ML estimates for materials that may not exist

According to ML-r²SCAN, Zr12ZnAl3 in P4/mmm has a bulk modulus B of 100 GPa.